Machine-learning estimates, not calculations

wurtzite GaN in P63mc, complex of arsenic on the nitrogen site and molybdenum replacing a gallium atom
functional: estimated HSE06
binding energy (positive if they attract) (As_N(0) + Mo_Ga(0) → As_N–Mo_Ga(0)): 0.55 eV

c-silicon, defect pair of a substitutional Mg impurity and a vanadium interstitial defect
functional: ML-estimated HSE06
binding energy for Mg_Si′′ + vanadium_i^• → (Mg_Si–vanadium_i)′ (energy cost of separating the pair): 1.47 eV

tetragonal SrTiO3, complex of an interstitial H atom and the Hf_Sr substitutional defect at nearest-neighbour separation
functional: surrogate HSE06
complex binding energy for total charge +3: 0.17 eV

anatase TiO2, complex of Al substituting for Ti and Se at an O site
functional: estimated HSE06
neutral-state association energy: 1.38 eV

monoclinic HfO2 in P21/c, single Mn atom replacing Hf and one F atom in place of a host O atom on neighbouring sites
functional: ML-predicted HSE06
binding energy at E_F = mid-gap: 0.9 eV

β-Ga2O3 in C2/m, complex of one As atom in place of a host Ga atom and the B_Ga substitutional defect at nearest-neighbour separation
functional: estimated HSE06
binding energy (positive if they attract) (As_Ga(0) + B_Ga(0) → As_Ga–B_Ga(0)): 0.34 eV

wurtzite ZnO, nearest-neighbor pair of a Sc_Zn substitution and Ge replacing a Zn atom
functional: ML-predicted HSE06
binding energy (positive if they attract) (Fermi level at the conduction band's bottom): 0.14 eV

β-Si3N4 in P63/m, strontium at a silicon site beside a Li_Si substitution
functional: ML-HSE06
defect-pair binding energy for Li_Si(-1) + Sr_Si(-1) → Li_Si–Sr_Si(-2): 1.64 eV

hexagonal La2O3, Ga-on-La substitution next to the Si_La substitutional defect
functional: surrogate HSE06
pair binding energy (Ga_La(+1) + Si_La(+1) → Ga_La–Si_La(+2)): 0.36 eV

θ-Al2O3, Ag_Al-Na_i pair
functional: ML-HSE06
binding energy for Ag_Al(-1) + Na_i(+1) → Ag_Al–Na_i(0): 0.97 eV

InGaZnO4 in P2/m, Sc on In's site next to a vacancy of O, an ordered alloy
functional: ML-estimated HSE06
Fermi-level-dependent binding energy at mid-gap: 0.01 eV

ZrSiO4 in I41/amd, P_Si-Ni_i pair
functional: ML-predicted HSE06
defect-pair binding energy for P_Si(+1) + Ni_i(+3) → P_Si–Ni_i(+4): -1.24 eV

h-BN, nearest-neighbor pair of scandium substituting for boron and substitutional beryllium on the boron sublattice
functional: ML-estimated HSE06
binding energy for E_F pinned at the conduction band's bottom: -0.3 eV

wurtzite AlN in P63mc, Be on Al's site next to Fe on Al's site
functional: estimated HSE06
binding energy for E_F pinned at the conduction band's bottom: -0.43 eV

monoclinic ZrO2, Ga on O's site next to Ga on Zr's site
functional: ML-estimated HSE06
complex binding energy, Ga_O(0) + Ga_Zr(-1) → Ga_O–Ga_Zr(-1): 1.46 eV

Ge-I, N substituting for Ge and the Te-on-Ge substitution on neighbouring sites
functional: ML-HSE06
binding energy (Fermi level at the valence band's top): 1.08 eV

2H-WS2 in P63/mmc, 1NN complex of the Br-on-S substitution with the W monovacancy
functional: surrogate HSE06
complex binding energy, Br_S(+1) + v_W(-1) → Br_S–v_W(0): 1.26 eV

quartz (SiO2) in P3221, first-neighbour pair formed by Zn at a site normally held by Si and an interstitial O atom
functional: ML-HSE06
fixed-charge binding energy for Zn_Si(0) + O_i(+1) → Zn_Si–O_i(+1): 2.3 eV

wurtzite BeO, complex of Br on the O site and N on the O site
functional: ML-estimated HSE06
pair binding energy for a Fermi level at the valence band's top: -1.02 eV

zinc-blende BAs, Sb_B-V_B complex
functional: surrogate HSE06
binding energy (positive if they attract) (Fermi level at the valence band's top): 1.02 eV

quartz-type GeO2, Ti atom occupying a Ge site paired with a Be_i interstitial
functional: ML-estimated HSE06
complex binding energy for total charge 0: 0.44 eV

bixbyite In2O3 in Ia-3, single Hf atom replacing In in the first coordination shell of Cl substituting for O
functional: ML-HSE06
binding energy (positive if they attract) (Fermi level at the conduction band's bottom): -0.63 eV

HfZrO4 in Pc, Na_Hf-Sc_Hf complex, an ordered alloy
functional: ML-HSE06
binding energy at E_F = the conduction band's bottom: -0.41 eV

CuAu-type InGaAs2, complex of yttrium in place of one gallium atom and an extra, interstitial copper atom, an ordered alloy
functional: ML-estimated HSE06
binding energy for E_F pinned at the valence band's top: 0.15 eV

diamond, 1NN complex of As substituting for C with F occupying one C site
functional: ML-HSE06
binding energy (positive if they attract) (As_C(+1) + F_C(0) → As_C–F_C(+1)): 2.38 eV

zinc-blende GaSb, interstitial F next to interstitial Mn
functional: ML-predicted HSE06
complex binding energy with E_F at the valence band's top: 0.52 eV

sphalerite-type CdTe, nearest-neighbor pair of a Be atom at an interstitial site and S in place of one Te atom
functional: ML-predicted HSE06
neutral complex dissociation energy: 0.42 eV

4H-SiC, Te on the Si site paired with a H_i interstitial
functional: surrogate HSE06
association energy for Te_Si(0) + H_i(-1) → Te_Si–H_i(-1): 0.52 eV

α-CaF2, nearest-neighbour pair of an interstitial H atom and the In_Ca substitutional defect
functional: ML-predicted HSE06
energy lowering upon pairing, In_Ca(+1) + H_i(+1) → In_Ca–H_i(+2): -0.31 eV

hafnon (HfSiO4), La on the Hf site paired with a missing Hf atom
functional: estimated HSE06
binding energy of the 0 complex: 0.91 eV

ZnTe in F-43m, Sn on Zn's site next to Sn on Zn's site
functional: estimated HSE06
binding energy (positive if they attract) (Fermi level at the conduction band's bottom): 0.2 eV

zinc-blende SiGe in F-43m, P_Ge-Fe_i pair, an ordered alloy
functional: ML-HSE06
reaction energy gain for P_Ge(+1) + Fe_i(+1) → P_Ge–Fe_i(+2): -0.3 eV